clathrate-I Ba4Cu3Ge20, (221) surface plane
functional: ML-r2SCAN
surface energy: 0.68 J/m2

orthorhombic RbCdCl3 (Pnma)
functional: ML-r2SCAN+rVV10
shear modulus: 12.9 GPa